Machine-learning estimates, not calculations

## Im-3m K(111) on Pm-3n V3Si(111)
ML-r2SCAN+rVV10 results
separation work: 0.94 J/m²

## film of cubic RuSi (100) on orthorhombic Ag2GeS3 (110)
ML-r2SCAN+rVV10 results
separation work: 1.8 J/m²

## film of trigonal Si3N4 (10-10) on cubic ZrOS (110)
ML-r2SCAN+rVV10 results
separation work: 2.33 J/m²

## CuAu (101) coating on Y2Si2O7 (111)
ML-r2SCAN+rVV10 results
remark: this method failed a lab check: a work of adhesion's change between two substrates
ideal work of separation (W_sep): 0.71 J/m²

## film of hexagonal Ti (10-10) on trigonal Tm2O2S (01-11)
ML-r2SCAN+rVV10 results
remark: this method failed a lab check: work of separation
separation work: 2.61 J/m²

## film of CsCl-type NdHg (111) on cubic TiIr3 (111)
ML-r2SCAN+rVV10 results
separation work: 3.32 J/m²

## film of B2 TiRe (100) on trigonal Tm2O2S (0001)
ML-r2SCAN+rVV10 results
remark: this method failed a lab check: work of separation
separation work: 2.57 J/m²

## film of hexagonal Ti (0001) on orthorhombic Cu2SnTe3 (101)
ML-r2SCAN+rVV10 results
separation work: 2.61 J/m²

## film of orthorhombic Cu2GeTe3 (010) on tetragonal ZrAl3 (101)
ML-r2SCAN+rVV10 results
separation work: 1.61 J/m²

## film of orthorhombic Cr3C2 (001) on orthorhombic Sr2Sn (001)
ML-r2SCAN+rVV10 results
remark: this method failed a lab check: work of separation
separation work: 1.99 J/m²

## P4/nmm CuMnAs(100) on Fd-3m Si(100)
ML-r2SCAN+rVV10 results
remark: this method failed a lab check: work of separation
separation work: 2.13 J/m²

## CoAl(110) on MoC(10−10) (tungsten carbide structure)
ML-r2SCAN+rVV10 results
remark: this method has passed no lab check, and failed one on pairs that react
ideal work of separation (W_sep): 4.42 J/m²

## film of rhombohedral As (0001) on orthorhombic Al2TiO5 (011)
ML-r2SCAN+rVV10 results
remark: this method failed a lab check: work of separation
separation work: 0.33 J/m²

## film of β-Zr2N2S (0001) on hexagonal MoTe2 (0001)
ML-r2SCAN+rVV10 results
separation work: 0.55 J/m²

## Zr (0001) coating on Mo-ended Mo3Si (110)
ML-r2SCAN+rVV10 results
remark: this method has passed no lab check, and failed one on pairs that react
ideal work of separation (W_sep): 4.44 J/m²

## film of hexagonal Nb3Se4 (10-10) on tetragonal ZrO2 (100)
ML-r2SCAN+rVV10 results
remark: this method failed a lab check: work of separation
separation work: 1.55 J/m²

## film of cubic TiW (111) [bcc (111)] on chalcopyrite CaGeN2 (001)
ML-r2SCAN+rVV10 results
remark: this method failed a lab check: work of separation
separation work: 4.22 J/m²

## Pm-3m FeNi3(110) on P4/mmm MnPt(110)
ML-r2SCAN+rVV10 results
separation work: 3.92 J/m²

## film of α-Pt2Si (101) on tetragonal MnIr (110)
ML-r2SCAN+rVV10 results
separation work: 3.71 J/m²

## film of hexagonal Tm (10-10) on α-Al (111)
ML-r2SCAN+rVV10 results
separation work: 2.5 J/m²

## film of monoclinic Co2Al9 (001) on trigonal TiSe2 (0001)
ML-r2SCAN+rVV10 results
separation work: 1.11 J/m²

## film of hexagonal BaAgP (0001) on cubic SnTe (111)
ML-r2SCAN+rVV10 results
separation work: 1.37 J/m²

## film of orthorhombic BaAg2 (011) on cubic TmAu (100)
ML-r2SCAN+rVV10 results
separation work: 1.67 J/m²

## film of orthorhombic LaScO3 (001) on orthorhombic SiS2 (010)
ML-r2SCAN+rVV10 results
separation work: 0.33 J/m²